Approximate values from a learned model (not calculations).

With ML-r2SCAN+rVV10, we obtain for the (112̄0) face of HfZnGa₄Cu₂S₉O (R3m, #160) a surface energy per unit area of 0.7 J/m^2.

Calculations on Al on Te's site in HgCd3Te4 (P-43m) with ML-r2SCAN+rVV10 with HSE06 band edges (remark: further charges may be stable) yield a trap level Et − Ev (0/-) of 0.7 eV.

Calculations on a film of cubic ZnGa₂O₄(110) on orthorhombic LaYO₃(100) with ML-r2SCAN+rVV10 (remark: this method failed a lab check) yield a work of separation of 2.5 J/m^2.

With ML-r²SCAN, we obtain for a-Zr₀.₈₅Y₀.₁₅O₁.₃₀₆N₀.₄₁₂ (remark: a learned potential made the glass) a zero-frequency dielectric constant of 26.

With ML-r²SCAN, we obtain for a neutral Ge vacancy in Cu2Ge (Pnma) (Ge-rich) a formation energy E_f of 0.1 eV.

Calculations on In migration by the vacancy mechanism in Al2In3GaP6 (Pc) (charge: 3, path: the easiest) with ML-r2SCAN on a learned potential's paths yield a migration energy barrier of 1.6 eV.

With ML-r2SCAN+rVV10 with HSE06 band edges, we obtain for monolayer Bi2Se3 on Zn(0001) (remark: this method failed a lab check) a Schottky barrier Φn of -0.8 eV.

Calculations on V5Ni12Pt6Au (P4/m) with ML-r²SCAN yield a formation enthalpy of -0.3 eV/atom.

With ML-r²SCAN, we obtain for the (110) face of ScRhAu₂ (P4/mmm, #123) a workfunction of 4.5 eV.

With ML-HSE, we obtain for MoAgPS (R3m, #160) an estimated bandgap of 0.7 eV.

With ML-r2SCAN+rVV10 with HSE06 band edges, we obtain for the K(110)–rhombohedral trifluoride-structured AlF₃(101̄0) interface a Schottky barrier Φn of 1.7 eV.

Calculations on Ti₂MoB₂ (P4/mbm, #127) with ML-r²SCAN yield a Drude plasma frequency of 4.8 eV.

Calculations on the junction between Ba₀.₅Sr₀.₅Zr₀.₂₅Ti₀.₇₅O₃ and LaGa₀.₂₅Sc₀.₇₅O₃ on SrTiO₃(001) with an ML model of a dielectric-dependent hybrid with spin–orbit coupling (remark: this method failed a lab check) yield a band offset VBM(Ba₀.₅Sr₀.₅Zr₀.₂₅Ti₀.₇₅O₃) − VBM(LaGa₀.₂₅Sc₀.₇₅O₃) of 0.0 eV.

Calculations on the junction between Al₀.₄₃₇₅Ga₀.₅₆₂₅N and ZnO on GaN(0001) with ML-HSE06 with spin–orbit coupling (remark: this method failed a lab check) yield a band offset VBM(Al₀.₄₃₇₅Ga₀.₅₆₂₅N) − VBM(ZnO) of -0.4 eV.

Calculations on C₈H₆I₃MoO (P6̄2m, #189) with ML-r2SCAN+rVV10 yield an electron effective mass m* of 5 m₀.

Calculations on interstitial F (Fᵢ) in HgAs₂F₈ (P2₁/c, #14) with ML-HSE (remark: further charges may be stable) yield a trap level Et − Ev (+/0) of 1.4 eV.

Calculations on Ca₆Ta₂Al₃SbO₁₈ (Cc, #9) with ML-r²SCAN yield an estimated bandgap of 4.2 eV.

With ML-r²SCAN, we obtain for a neutral N vacancy (V_N) in Y₈Zr₇N₆ (P3̄1m, #162) (N-rich limit) a formation energy E_f of 4.4 eV.

Calculations on Si0.78125Ge0.21875/Si0.96875Ge0.03125 on Si0.53125Ge0.46875(001) with ML-HSE06 with spin–orbit coupling (remark: this method failed a lab check) yield a band offset VBM(Si₀.₇₈₁₂₅Ge₀.₂₁₈₇₅) − VBM(Si₀.₉₆₈₇₅Ge₀.₀₃₁₂₅) of 0.1 eV.

Calculations on a-Mg₀.₆Si₀.₄O₁.₂₇₈N₀.₀₈₂ with ML-HSE (remark: a learned potential made the glass) yield an estimated bandgap with tail states of 4.6 eV.

Calculations on C2/c VS4(010) on Fm-3m PbS(111) with ML-r2SCAN+rVV10 (remark: this method failed a lab check) yield a work of separation of 0.2 J/m^2.

With ML-r²SCAN, we obtain for Ca₃Co/a-HfSiO₄, interfacial oxygen 7 nm⁻² (remark: a learned potential made the glass; this method failed a lab check) an effective work function of 3.7 eV.

Calculations on amorphous Si57Ga20Mg14Al9 oxynitride with 28% N with ML-r2SCAN with HSE06's shift (remark: a learned potential made the glass; this method failed a lab check) yield an estimated Tauc band gap of 4.7 eV.

Calculations on Mo(110) on BaWO4(001) (scheelite structure) with ML-r2SCAN+rVV10 with HSE06 band edges yield a Schottky barrier Φn of 1.7 eV.